The numbers that follow are not calculations or measurements: all are machine-learned estimates of what the specified method would give. Some random noise has been added.

Estimated work of separation after relaxation for the Pb(111)-on-AlPO₄(10-12) interface carrying oxygen at 3/4 monolayer coverage (remark: this method failed a lab check: a work of adhesion's change between two substrates) (ML-r2SCAN+rVV10): about 0.3 J/m2.
The relaxed film-substrate work of separation obtained with ML-r2SCAN meta-GGA for In(101) deposited over hydrogen at an areal density of 4.3 nm^-2 on B-terminated VB₂(0001) (remark: not checked against measurements) is about 0.8 J/m2.
Within ML-r2SCAN+rVV10, the interfacial work of separation (both surfaces relaxed, impurity retained by the one that binds it more strongly) for RuAl(110) deposited over an amount of carbon equivalent to 1/3 ML on NbB(111) (remark: this method has passed no lab check, and failed one on pairs that react) comes to about 3.9 J/m2.
When the Ir(111)-on-YTaO₄(010) interface carrying an amount of nitrogen equivalent to 0.85 ML (remark: this method failed a lab check: a work of adhesion's change between two substrates) is treated with ML-r2SCAN+rVV10, the work of separation (relaxed, with the impurity staying on whichever surface gives the lower energy) is 0.5 J/m2.
Note on an oxygen vacancy defect complexed with a native oxygen interstitial in monoclinic HfO<sub>2</sub> (P2<sub>1</sub>/c, No. 14): binding energy E<sub>b</sub> (neutral defects, isolated defects minus complex) with ML-HSE06 hybrid DFT is about 7.66 eV.
We report the ML-r2SCAN meta-GGA interface segregation energy (lowest-energy interface site minus semiconductor bulk site) for Ta₀.₈Zr₀.₂O₂.₄ on SiGe₃(001) with one zinc atom in an interstitial position at the interface (remark: an idealized interface; a learned potential made the glass) as about -2.1 eV.
The predicted E_bind (neutral pair from neutral constituents, positive means attraction) for a zirconium–vacancy defect pair (Zr_i–V_O) in C-type yttrium(III) oxide, using ML-HSE06 hybrid DFT, is about 2.0 eV.
Property: complex binding energy (neutral defects, positive if bound); system: Be_Ge–Au_i in Ge; ML-HSE06 hybrid DFT value: 1.4 eV.
System: the Nb-C pair (Nb_Si–C_i) in zincblende Si0.5Ge0.5 (ordered alloy phase); functional: ML-HSE06 hybrid DFT; binding energy (positive if they attract) (between neutral defects): 2.4 eV.
The ML-HSE06 hybrid DFT data give the binding energy of the complex (isolated defects minus complex) for neutral defects for a vacancy of Zn next to Br on O's site in InGaZnO4 (P2/m, an ordered alloy) as about 4.67 eV.
Using ML-r2SCAN+rVV10, we find that the interfacial work of separation (both surfaces relaxed, impurity retained by the one that binds it more strongly) for an overlayer of Rh(111) on TiSi(110) with boron impurities at 8.1e14 cm⁻² at the buried interface (remark: this method has passed no lab check, and failed one on pairs that react) is 4.1 J/m2.
The ML-r2SCAN meta-GGA result for the interface segregation energy (lowest-energy interface site minus semiconductor bulk site) of Ni₂Ga₃ on Si(110) with the S_Si substitutional defect at the interface (remark: an idealized interface) is about -2.5 eV.
[ML-r2SCAN+rVV10] The work of separation after relaxation for a film of Sn(100) on HfSi(210) with an amount of zirconium equivalent to 1/3 ML at the interface (remark: this method has passed no lab check, and failed one on pairs that react) is 1.89 J/m2.
The association energy for neutral defects (energy released on pairing) for Sc on Ga's site next to Si on P's site in zinc-blende GaP (F-43m), according to ML-HSE06 hybrid DFT, is 0.0 eV.
